Estimates, from a fitted model

For each compound: ML-estimated a lattice parameter [Å]; ML-estimated Debye characteristic temperature [K]
Mg$_{0.22}$Sr$_{2.78}$O$_{4}$ (Fd$\bar{3}$m, #227), 9.7 390
LaReSi (P$\bar{6}$2m, #189), 5.41 240
La$_{3}$Mn$_{3}$Sb$_{4}$ (I$\bar{4}$3d, #220), 8.3 230
La$_{4}$AlSb$_{2}$ (I$\bar{4}$3d, #220), 10.2 210
AlCeIr (P$\bar{6}$2m, #189), 7.3 210
NdCo2Sn2 (I4/mmm), 4.19 300
K$_{3}$NbO$_{4}$ (I$\bar{4}$3m, #217), 9.0 280
Lu$_{6}$OsSb$_{2}$ (P$\bar{6}$2m, #189), 8.1 200
Hf$_{2}$Ba (I4/mcm, #140), 6.28 150
Sr3TaAgO6 (R-3c), 8.4 350
CaGe$_{6}$Se$_{8}$ (R$\bar{3}$, #148), 8.1 220
DyMg3Si (Pm-3m), 6.21 390
Na$_{3}$TeCl (Pm$\bar{3}$m, #221), 5.05 260
CoNi0.92Cu0.08Pt2 (P4/mmm), 3.22 310
Fe$_{1.5}$Mn$_{1.5}$Sn$_{0.48}$Sb$_{0.52}$ (P6$_{3}$/mmc, #194), 5.40 310
Rb$_{3}$SbSe$_{4}$ (R3c, #161), 10.2 120
Pd$_{0.84}$Mn$_{1.16}$Si (P$\bar{6}$2m, #189), 6.6 370
Dy$_{3}$InC (Pm$\bar{3}$m, #221), 4.81 310
K3YbAs2O8 (P-3m1), 6.21 340
KRbO (I4/mmm), 4.80 220
Lu$_{4}$H$_{4}$BrNO$_{6}$ (P6/mmm, #191), 5.80 330
Ce$_{0.79}$La$_{0.21}$Sn$_{3}$ (Pm$\bar{3}$m, #221), 4.76 200
FeCuVGa (Fm$\bar{3}$m, #225), 6.07 350
Cs$_{3}$RbZr$_{3}$F$_{20}$ (P6$_{3}$/m, #176), 9.2 190
MnSi$_{3}$ (P6$_{3}$mc, #186), 6.09 700
RbAl$_{13}$ (Fm$\bar{3}$c, #226), 10.3 400
BaCuGe (P6$_{3}$/mmc, #194), 4.39 220
CoV$_{3}$Te$_{6}$ (P6$_{3}$22, #182), 7.2 200
BiLa2Rh3 (R-3m), 5.93 210
Dy3GaN (Pm-3m), 4.69 320
CsH$_{2}$Br$_{3}$O (P6$_{3}$/mcm, #193), 8.9 120
Bi$_{2.928}$Au$_{0.192}$Ge$_{0.8536}$Si$_{0.0264}$ (Pm$\bar{3}$m, #221), 7.8 130